ML estimates for materials that may not exist (not first-principles results).

ML-r2SCAN run on crystalline MoTiC2 on amorphous HfSiO4 with 7 O/nm² between them (remark: a learned potential made the glass; this method failed a lab check) finished: effective work function = 4.65 eV
ML-r2SCAN run on crystalline Ti3ZrC4 on amorphous ZrO2 (remark: a learned potential made the glass; this method failed a lab check) finished: effective work function = 4.57 eV
ML-r2SCAN run on interface between largely disordered PtY and a-Al2O3, interfacial oxygen 4.5 nm⁻² (remark: a learned potential made the glass; this method failed a lab check) finished: effective work function = 3.55 eV
ML-r2SCAN run on interface between OsRh and a-ZrO2 (remark: a learned potential made the glass; this method failed a lab check) finished: effective work function = 4.64 eV
ML-r2SCAN run on interface between Sb3Ti and a-ZrO2 (remark: a learned potential made the glass; this method failed a lab check) finished: effective work function = 4.30 eV
ML-r2SCAN run on interface between crystalline La3Zr and a-HfSiO4 (remark: a learned potential made the glass; this method failed a lab check) finished: effective work function = 3.66 eV
ML-r2SCAN run on interface between crystalline WCdC2 and a-ZrO2 (remark: a learned potential made the glass; this method failed a lab check) finished: effective work function = 4.22 eV
ML-r2SCAN run on Ti3Re on amorphous ZrO2 (remark: a learned potential made the glass; this method failed a lab check) finished: effective work function = 3.74 eV
ML-r2SCAN run on crystalline MoPd on amorphous ZrO2 (remark: a learned potential made the glass; this method failed a lab check) finished: effective work function = 4.26 eV
ML-r2SCAN run on interface between crystalline Ta3Mo and a-SiO2 (remark: a learned potential made the glass; this method failed a lab check) finished: effective work function = 4.10 eV
ML-r2SCAN run on interface between crystalline AuC and a-HfSiO4, interfacial oxygen 7 nm⁻² (remark: a learned potential made the glass; this method failed a lab check) finished: effective work function = 5.44 eV
ML-r2SCAN run on interface between largely disordered Sb3Pt and a-HfO2 (remark: a learned potential made the glass; this method failed a lab check) finished: effective work function = 4.75 eV
ML-r2SCAN run on interface between NbCd and a-HfSiO4 (remark: a learned potential made the glass; this method failed a lab check) finished: effective work function = 3.99 eV
ML-r2SCAN run on interface between TlMg and a-ZrO2 (remark: a learned potential made the glass; this method failed a lab check) finished: effective work function = 3.54 eV
ML-r2SCAN run on interface between crystalline Hf3Nb and a-Al2O3, interfacial oxygen 2 nm⁻² (remark: a learned potential made the glass; this method failed a lab check) finished: effective work function = 3.68 eV
ML-r2SCAN run on Al3Be on amorphous ZrO2 (remark: a learned potential made the glass; this method failed a lab check) finished: effective work function = 3.68 eV
ML-r2SCAN run on interface between AlW and a-HfO2 (remark: a learned potential made the glass; this method failed a lab check) finished: effective work function = 3.57 eV
ML-r2SCAN run on interface between Pd and a-HfO2, interfacial oxygen 4.5 nm⁻² (remark: a learned potential made the glass; this method failed a lab check) finished: effective work function = 5.94 eV
ML-r2SCAN run on crystalline ZrAlC2 on amorphous ZrO2 (remark: a learned potential made the glass; this method failed a lab check) finished: effective work function = 3.66 eV
ML-r2SCAN run on interface between crystalline MoTa and a-Al2O3 (remark: a learned potential made the glass; this method failed a lab check) finished: effective work function = 4.15 eV
ML-r2SCAN run on crystalline YMo on amorphous HfSiO4 (remark: a learned potential made the glass; this method failed a lab check) finished: effective work function = 3.69 eV
ML-r2SCAN run on interface between Ba3Ag and a-SiO2 (remark: a learned potential made the glass; this method failed a lab check) finished: effective work function = 2.82 eV
ML-r2SCAN run on largely disordered Zr3Pt on amorphous HfSiO4 (remark: a learned potential made the glass; this method failed a lab check) finished: effective work function = 3.89 eV
ML-r2SCAN run on interface between Sc3Mo and a-Al2O3 (remark: a learned potential made the glass; this method failed a lab check) finished: effective work function = 3.42 eV